1. Ta2GeSi3 (Pmmn), neutral Ta vacancy, Ta-rich: ML-r²SCAN defect formation energy 2.4 eV
2. Cs2HgGeTe4 (Fddd), neutral Te vacancy, Te-rich: ML-r2SCAN+rVV10 defect formation energy 1.1 eV
3. Ca11Pt4Zn9 (Cmmm), neutral calcium vacancy (VCa), at the Ca-rich extreme: ML-r²SCAN defect formation energy 1.6 eV
4. KRbFeSbO4 (I222), neutral oxygen vacancy (VO), at the O-rich extreme: ML-r²SCAN defect formation energy 3.7 eV
5. BaPtSi (P2_13), neutral barium vacancy (VBa), at the Ba-rich extreme: ML-r²SCAN defect formation energy 3.4 eV
6. Sr9Pd5WO21 (C2/m), neutral oxygen vacancy (VO), at the O-rich extreme: ML-r2SCAN+U defect formation energy 1.4 eV
7. La6CuHg (Pm-3), neutral mercury vacancy (VHg), at the Hg-rich extreme: ML-r2SCAN+rVV10 defect formation energy 2.3 eV
8. Sr2SnTe4 (Ama2), neutral tellurium vacancy (VTe), at the Te-rich extreme: ML-r²SCAN defect formation energy 1.3 eV
9. NaFeGe (Pmmn), neutral iron vacancy (VFe), at the Fe-rich extreme: ML-r²SCAN defect formation energy 0.9 eV
10. Mg2Zn3TeS4 (P2_1), neutral tellurium vacancy (VTe), at the Te-rich extreme: ML-r²SCAN defect formation energy 3.3 eV
11. C14H8Cu2As6O (C2/c), neutral copper vacancy (VCu), at the Cu-rich extreme: ML-r2SCAN+rVV10 defect formation energy 1.1 eV
12. LiVS2 (P31m), neutral lithium vacancy (Vac_Li), at the Li-rich extreme: ML-r2SCAN+rVV10 defect formation energy 2.3 eV
13. Sc3Co20B6 (Fm-3m), neutral cobalt vacancy (VCo), at the Co-rich extreme: ML-r²SCAN defect formation energy 1.3 eV
14. BiAsO4 (Cmcm), neutral O vacancy, O-rich: ML-r2SCAN+rVV10 defect formation energy 2.0 eV
15. Ta2CN (P4/mmm), neutral carbon vacancy (VC), at the C-rich extreme: ML-r²SCAN defect formation energy -0.1 eV
16. BaZn12In2Pt4 (Cmcm), neutral barium vacancy (VBa), at the Ba-rich extreme: ML-r²SCAN defect formation energy 3.0 eV
17. V3Ge (Pm-3n), neutral germanium vacancy (Vac_Ge), at the Ge-rich extreme: ML-r²SCAN defect formation energy 4.3 eV
18. YMn2Nb5Cd3O18 (P31m), neutral yttrium vacancy (VY), at the Y-rich extreme: ML-r²SCAN defect formation energy 7.3 eV
19. ORhP (P-62m), neutral rhodium vacancy (VRh), at the Rh-rich extreme: ML-r²SCAN defect formation energy 1.8 eV
20. Al2ZnO4 (C2/m), neutral Al vacancy, Al-rich: ML-r²SCAN defect formation energy 11.9 eV
21. MnC4O5V (C2/c), neutral O vacancy, O-rich: ML-r2SCAN+rVV10 defect formation energy 4.8 eV
22. TaCo3 (I-43m), neutral Co vacancy, Co-rich: ML-r²SCAN defect formation energy 1.6 eV
23. C20H22O6 (C2), neutral oxygen vacancy (VO), at the O-rich extreme: ML-r²SCAN defect formation energy 2.8 eV
24. BiMg2Se2(PSe4) (Cmcm), neutral selenium vacancy (VSe), at the Se-rich extreme: ML-r²SCAN defect formation energy 1.1 eV
25. Sc4GaSiC2 (P-6m2), neutral carbon vacancy (VC), at the C-rich extreme: ML-r²SCAN defect formation energy 1.6 eV
26. RbNaCdTe2 (I-4m2), neutral tellurium vacancy (VTe), at the Te-rich extreme: ML-r2SCAN+rVV10 defect formation energy 2.8 eV
27. Ba2ZrTiO6 (Fm-3m), neutral Ti vacancy, Ti-rich: ML-r²SCAN defect formation energy 15.4 eV
28. Ta2Ga2Ni2Pt3 (Cmmm), neutral nickel vacancy (VNi), at the Ni-rich extreme: ML-r²SCAN defect formation energy 1.4 eV
29. Ba4Mn3Ga20 (Pm-3n), neutral Ba vacancy, Ba-rich: ML-r²SCAN defect formation energy 2.4 eV
30. defect stannite ZnGa2S4, neutral sulfur vacancy (VS), at the S-rich extreme: ML-r²SCAN defect formation energy 3.0 eV
31. Mn2HfSe4 (P4_122), neutral manganese vacancy (VMn), at the Mn-rich extreme: ML-r²SCAN defect formation energy 2.2 eV
32. Si3C2S2 (P-4m2), neutral sulfur vacancy (VS), at the S-rich extreme: ML-r2SCAN+rVV10 defect formation energy 3.2 eV